Within ML-r2SCAN+rVV10, In(001)/monolayer Bi$_{2}$Te$_{3}$ is found to have a unrelaxed work of separation of 0.42 J/m².

ZrTe$_{2}$/monolayer h-BN was studied in ML-r2SCAN+rVV10, where its unrelaxed work of separation equals 0.25 J/m².

Within ML-r2SCAN+rVV10, monolayer MoSSe (S side down) on HfSiS is found to have a unrelaxed work of separation of 0.30 J/m².

Within ML-r2SCAN+rVV10, monolayer SnSe on Cu3Au(111) is found to have a unrelaxed work of separation of 1.01 J/m².

PdTe$_{2}$/monolayer WSSe (S side down) was studied in ML-r2SCAN+rVV10, where its unrelaxed work of separation equals 0.28 J/m².

Nb$_{2}$CS$_{2}$/monolayer WSe$_{2}$ was studied in ML-r2SCAN+rVV10, where its unrelaxed work of separation equals 0.36 J/m².

CoSi$_{2}$(110)/monolayer arsenene was studied in ML-r2SCAN+rVV10, where its unrelaxed work of separation equals 1.34 J/m².

monolayer WSSe (S side down) on Zn(10-10) was studied in ML-r2SCAN+rVV10, where its unrelaxed work of separation equals 0.42 J/m².

Within ML-r2SCAN+rVV10, 1T-TaS$_{2}$/monolayer Bi$_{2}$Te$_{3}$ is found to have a unrelaxed work of separation of 0.28 J/m².

Within ML-r2SCAN+rVV10, monolayer MoSi2N4 on Ag(110) is found to have a unrelaxed work of separation of 0.43 J/m².

Within ML-r2SCAN+rVV10, monolayer SnO on Pt(111) is found to have a unrelaxed work of separation of 2.43 J/m².

monolayer SnSe2 on Sn(100) was studied in ML-r2SCAN+rVV10, where its unrelaxed work of separation equals 0.70 J/m².

monolayer MoSi2N4 on TiN(100) was studied in ML-r2SCAN+rVV10, where its unrelaxed work of separation equals 0.53 J/m².

monolayer SnSe on As(01-12) was studied in ML-r2SCAN+rVV10, where its unrelaxed work of separation equals 0.44 J/m².

Ta(110)/monolayer Bi$_{2}$Se$_{3}$ was studied in ML-r2SCAN+rVV10, where its unrelaxed work of separation equals 5.49 J/m².

Ni(111)/monolayer antimonene was studied in ML-r2SCAN+rVV10, where its unrelaxed work of separation equals 1.63 J/m².